Estimates for ideal, clean interfaces

crystal; method; remark; work of separation [J/m²]
Pm-3m BaNbO3(100) on I4/mmm Ba3In2O6(001); ML-estimated r²SCAN+rVV10; this method failed a lab check: work of separation; 3.12
film of trigonal PtSe2 (0001) on cubic Ir (100); ML-estimated r²SCAN+rVV10; -; 2.02
film of fcc Pd (111) on antiperovskite Sr3BiN (110); ML-estimated r²SCAN+rVV10; this method failed a lab check: work of separation; 1.52
film of tetragonal HfH2 (112) on orthorhombic ScAlN2 (110) [wurtzite (10-10)]; ML-estimated r²SCAN+rVV10; this method failed a lab check: work of separation; 3.01
film of cubic PbTiO3 (110) on SiO2 (100) [P4_12_12]; ML-estimated r²SCAN+rVV10; -; 2.75
film of CaCu5-type YCo5 (0001) on rhombohedral Bi2Te3 (0001); ML-estimated r²SCAN+rVV10; this method failed a lab check: work of separation; 1.54
film of hexagonal MoS2 (0001) on tetragonal Si3Ge (110) [diamond structure (100)]; ML-estimated r²SCAN+rVV10; -; 0.38
film of cubic YMg (110) on monoclinic Nb2Se (100); ML-estimated r²SCAN+rVV10; -; 2.1
I41/amd WB(001) on I-42m V3S(110); ML-estimated r²SCAN+rVV10; -; 4.18
Co (0001) on a HfGeO4 (112) substrate; ML-estimated r²SCAN+rVV10; this method failed a lab check: a work of adhesion's change between two substrates; 1.9
film of tetragonal Hf2Si (211) on trigonal MgI2 (0001); ML-estimated r²SCAN+rVV10; this method failed a lab check: work of separation; 0.35
P213 PdGa(100) on Im-3m Li(110); ML-estimated r²SCAN+rVV10; -; 1.97